Surrogate-model predictions

Compound	Space group	Case	Theory	Result
zinc-blende SiGe	F-43m	Sn on Ge's site next to interstitial Na, an ordered alloy	ML-HSE06	charge-conserving binding energy for Sn_Ge(0) + Na_i(+1) → Sn_Ge–Na_i(+1) 0.11 eV
3C-SiC	-	Be on Si's site next to Ge on Si's site	estimated HSE06	charge-conserving binding energy for Be_Si(0) + Ge_Si(0) → Be_Si–Ge_Si(0) -0.04 eV
diamond cubic Si	-	defect pair of a substitutional zinc impurity and vanadium in an interstitial position	estimated HSE06	E_b (Zn_Si^{-1} + vanadium_i^{+2} ⇌ (Zn_Si–vanadium_i)^{+1}, > 0 is attractive) 1.96 eV
alpha-Al2O3	R-3c	lanthanum in place of one aluminum atom next to a sodium atom at an interstitial site	surrogate HSE06	fixed-charge binding energy for La_Al(0) + Na_i(-1) → La_Al–Na_i(-1) 0.79 eV
wurtzite GaN	P63mc	Si on Ga's site next to interstitial Li	ML-HSE06	binding energy (positive if they attract) (between neutral defects) -0.5 eV
bixbyite In2O3	-	single N interstitial adjacent to substitutional S on the O site	ML-HSE06	energy released by the reaction S_O(+4) + N_i(+2) → S_O–N_i(+6) -0.84 eV
HfZrO4	Pc	Ba_Hf-F_O complex, an ordered alloy	ML-HSE06	energy lowering upon pairing, Ba_Hf(+1) + F_O(+1) → Ba_Hf–F_O(+2) 0.43 eV
m-ZrO2	-	interstitial chromium beside a Ge_Zr substitution	estimated HSE06	binding energy for E_F pinned at the host's own trapped hole's level 0.32 eV
polar orthorhombic HfO2	Pca21	Ca on Hf's site next to Sc on Hf's site	surrogate HSE06	binding energy (positive if they attract) (Fermi level at mid-gap) -0.28 eV
alpha-quartz GeO2	P3121	nearest-neighbor pair of a lithium interstitial and barium substituting for germanium	ML-HSE06	defect-pair binding energy for Ba_Ge(-1) + Li_i(+1) → Ba_Ge–Li_i(0) 1.67 eV